Estimates only: a machine-learned model predicted what each named method would give, and no value below is a calculation or measurement. Some random noise has been added.

The ML-estimated DFT-HSE06 functional places the binding energy E_b for neutral pair from neutral constituents (energy cost of separating the pair) for an Ag–Cd defect pair (Ag_Si–Cd_Si) in Si-I at about 1.3 eV.
Going by ML-estimated DFT-HSE06, the binding energy of the complex (neutral defects, positive = bound) for interstitial Co next to interstitial vanadium in diamond cubic Si (Fd-3m) should be 1.6 eV.
System: tungsten incorporated on the silicon sublattice adjacent to barium incorporated on the silicon sublattice in zincblende SiGe (ordered alloy structure); functional: ML-estimated DFT-HSE06; binding energy Eb (isolated defects minus complex) for neutral pair from neutral constituents: 0.8 eV.
The short answer is that the ML-estimated DFT-HSE06 binding energy (neutral defects, > 0 is attractive) for Cl on Si's site next to interstitial W in diamond cubic Si (Fd-3m) is 2.5 eV.
With ML-estimated DFT-HSE06, the E_bind for neutral defects (positive if bound) for the Na interstitial paired with the Zn interstitial in α-germanium is 1.2 eV.
Question: For the Pt interstitial held at a vacant site bordered by three Mg in substitutional positions in Si, what is the sequential binding energy (energy with which the preformed neutral cluster holds one further neutral interstitial) in ML-estimated DFT-HSE06? Answer: 3.0 eV.
The table lists the ML-estimated DFT-HSE06 binding energy of the complex (energy cost of separating the pair) for neutral pair from neutral constituents for the Ruᵢ–Li_Si center in silicon-I as 2.77 eV.
ML-estimated DFT-HSE06 total binding energy for a monovacancy with one Sb and three As substituted in its first shell in Si (remark: all defects neutral): 7.0 eV.
